Q: What does ML-r2SCAN give for BiB15Se16 (space group No. 155)?
A: The heat of formation is -0.23 eV per atom.

Q: What does ML-TASK give for Zn3Al2Se6 (space group No. 5)?
A: The predicted bandgap energy is 3.49 eV.

Task: estimate the ML-r2SCAN result for a single gold impurity atom in Ru (space group No. 194).
Answer: solution energy relative to the elemental solute 1.45 eV

Task: estimate the ML-r2SCAN result for Mn2Al3Si2 (space group No. 139).
Answer: bulk elastic modulus 161 GPa

Task: estimate the ML-r²SCAN+rVV10 with HSE06 band edges result for a hexagonal VB2(10-12) contact to 4H-CdBr2(0001) [4H polytype] (remark: this method failed a lab check).
Answer: barrier height Φ_Bn 0.03 eV

Q: What does ML-HSE06 give for amorphous 97.4SiO2-2.6Sc2O3 (mol%) (remark: a learned potential made the glass)?
A: The predicted E_g (with band tails) is 6.26 eV.

Task: estimate the ML-r2SCAN result for the (201) face of Mo8B3 (space group No. 75).
Answer: workfunction 4.43 eV

Q: What does ML-r²SCAN+rVV10 give for an orthorhombic YSi(001)/trigonal Rb2PtC2(10-10) stack (remark: this method failed a lab check)?
A: The interface separation energy is 0.51 J/m2.

Task: estimate the ML-r2SCAN result for NiRh3Sr4 (space group No. 139).
Answer: heat of formation -0.08 eV per atom

Task: estimate the ML-r2SCAN result for Co2N (space group I4/mcm).
Answer: bulk elastic modulus 217 GPa

Q: What does ML-r2SCAN give for the (110) face of PbSiC2 (space group No. 115)?
A: The ionization energy is 4.72 eV.

Q: What does ML-r²SCAN+rVV10 give for a rutile IrO2(100)/tetragonal Ba2HfS4(001) stack (remark: this method failed a lab check)?
A: The interface separation energy is 1.43 J/m2.

Q: What does ML-r²SCAN+rVV10 give for the (10-10) face of GeNb3S6 (space group No. 182)?
A: The surface energy γ is 1.21 J/m2.

Q: What does ML-r2SCAN give for HgMgO2 (space group No. 152)?
A: The electron effective mass m* is 0.54 m_0.

Task: estimate the ML-r²SCAN and r²SCAN+rVV10 result for SrCaMgSbP (space group No. 36).
Answer: static ε_r 14.7

Q: What does ML-r2SCAN give for the (100) face of Pt2CuZn6 (space group No. 12)?
A: The surface energy γ is 1.19 J/m2.

Task: estimate the ML-r2SCAN result for the (100) face of Y5S7 (space group No. 12).
Answer: workfunction 3.46 eV

Task: estimate the ML-HSE06+SOC result for In0.375Al0.625Sb/InAs0.3125P0.4375Sb0.25 on InAs0.3125Sb0.6875(001) (remark: this method failed a lab check).
Answer: valence band step from InAs0.3125P0.4375Sb0.25 to In0.375Al0.625Sb 0.03 eV

Q: What does ML-r2SCAN give for Sr4Si7Ge7O32 (space group No. 36)?
A: The r2SCAN electronic dielectric constant is 2.96.

Task: estimate the ML-r2SCAN result for the (100) face of K2SiSe3 (space group No. 14).
Answer: ionization energy 4.44 eV

Q: What does ML-r²SCANh give for Cu2ZnGeSe2S2 (space group No. 31) (remark: without LO-TO splitting)?
A: The highest-frequency Γ mode without LO–TO splitting is 361 cm⁻¹.

Q: What does ML-r2SCAN give for K2NaAgMo2S8 (space group No. 11)?
A: The r2SCAN electronic dielectric constant is 5.03.

Q: What does ML-r²SCAN+rVV10 give for amorphous 61ZrO2–30ZnO–9SiO2 (mol%) (remark: a learned potential made the glass)?
A: The volumetric mass density is 5.25 g/cm3.

Q: What does ML-r2SCAN give for a-SiO2/(Tl,Y)O_x/a-HfO2 (Tl:Y = 75:25 in the interlayer) (remark: a learned potential made the glass; this method failed a lab check; the HfO2 is largely crystalline)?
A: The V_t shift is -1.024 V.

Q: What does ML-r²SCAN+rVV10 with HSE06 band edges give for Fe(110)/LiF(110) (rock salt type)?
A: The barrier height Φ_Bn is 5.52 eV.

Q: What does ML-r²SCAN+rVV10 give for the (10-14) face of Sr3P2S8 (space group No. 167) (from the bulk band edges)?
A: The ionization energy is 5.57 eV.

Q: What does ML-r²SCAN+rVV10 give for the (100) surface of V4H16I4N2Y2Mg (space group P21/c) (from the bulk band edges)?
A: The ionization energy is 4.48 eV.

Q: What does ML-r2SCAN give for Cs2CaTiSiO6 (space group P21)?
A: The r2SCAN electronic dielectric constant is 2.88.

Task: estimate the ML-r2SCAN result for HfSnO4 (space group No. 2).
Answer: high-frequency dielectric constant 4.37

Task: estimate the ML-r2SCAN result for the ReTc/a-Al2O3 interface, interfacial oxygen 2 nm⁻² (remark: a learned potential made the glass; this method failed a lab check).
Answer: effective metal work function 4.46 eV

Task: estimate the ML-r²SCAN+rVV10 result for Ba2IrNi (space group No. 160).
Answer: heat of formation -0.17 eV per atom

Q: What does ML-r²SCAN+U+rVV10 give for Co(ClO3)2·2H2O (space group P21/c)?
A: The hole mass is 13.4 m_0.